Within ML-r2SCAN, the (110) surface of CsSc19C14 in #87 is found to have a vacuum work function of 2.6 eV.
Within ML-r2SCAN, the interface between crystalline Ta3V and amorphous Al2O3 (remark: a learned potential made the glass; this method failed a lab check) is found to have a WF_eff of 4.0 eV.